Estimated by a model fitted to DFT

According to surrogate HSE06 hybrid DFT, the (Mo<sub>Hf</sub> + W<sub>Hf</sub>) complex in monoclinic hafnium dioxide (space group P2<sub>1</sub>/c, No. 14) (remark: shallow levels aren't counted) has a transition level ε(+3/+2) measured from the VBM of 2.53 eV.

At the ML-HSE06 hybrid DFT level, the (Te<sub>C</sub> + Fe<sub>i</sub>) complex in 3C-carborundum (space group F-43m, No. 216) shows an E<sub>bind</sub> for neutral pair from neutral constituents (energy released on pairing) of 0.21 eV.

At the ML-estimated HSE06 hybrid DFT level, the (P<sub>N</sub> + Y<sub>Ga</sub>) complex in wurtzite gallium(III) nitride shows an E<sub>bind</sub> for E<sub>F</sub> at the CBM (energy released on pairing) of -0.44 eV.

According to ML-r2SCAN meta-GGA, Fe<sub>i</sub> diffusion in α-quartz silicon dioxide (q=0) has a migration barrier of 0.3 eV.